Surrogate-model predictions for possibly hypothetical materials (not first-principles results)

cesium strontium lead selenide (Cs2SrPb2Se4) (space group C2/m, #12) by ML-r2SCAN+rVV10 -> n-type DOS effective mass 0.70 m_e
rubidium sodium aluminum sulfide (RbNaAl2S4) (space group C2, #5) by ML-r2SCAN+rVV10 -> n-type DOS effective mass 0.34 m_e
Cs4CdI6Br3 (space group P1, #1) by ML-r2SCAN+rVV10 -> n-type DOS effective mass 5.8 m_e
B11H12C2N (space group P2_12_12_1, #19) by ML-r2SCAN+rVV10 -> n-type DOS effective mass 5.6 m_e
Sn6B2Te3S6 (space group Cmc2_1, #36) by ML-r2SCAN+rVV10 -> n-type DOS effective mass 1.06 m_e
C30H30Cl2O16Lu2 (space group P-1, #2) by ML-r2SCAN+rVV10 -> n-type DOS effective mass 8.3 m_e
indium tungsten selenide (InW4Se8) (space group F-43m, #216) by ML-r2SCAN+rVV10 -> n-type DOS effective mass 5.4 m_e
Ga2Ge5 (space group I4/m) by ML-r2SCAN+rVV10 -> n-type DOS effective mass 0.234 m_e
Rb2Y2SnS6 (space group Pa-3) by ML-r2SCAN+rVV10 -> n-type DOS effective mass 0.59 m_e
In2Ga12P8O35 (space group P4_2/n, #86) by ML-r2SCAN+U -> n-type DOS effective mass 3.0 m_e
EuCr4Sn3Cl6F21 (space group P-1, #2) by ML-r2SCAN+U -> n-type DOS effective mass 14.4 m_e
Ta2CoAs4O12 (space group Cc, #9) by ML-r2SCAN+U -> n-type DOS effective mass 4.2 m_e
BaV(SO4)2 (space group R-3) by ML-r2SCAN+U -> n-type DOS effective mass 10.1 m_e
calcium niobium vanadium oxide (Ca2NbVO6) (space group P-1, #2) by ML-r2SCAN+U -> n-type DOS effective mass 1.45 m_e
barium calcium antimonide (Ba2CaSb2) (space group Ibam, #72) by ML-r2SCAN+rVV10 -> n-type DOS effective mass 0.57 m_e
C2H6ClNO4S2 (space group P2_1/c, #14) by ML-r2SCAN+rVV10 -> n-type DOS effective mass 5.4 m_e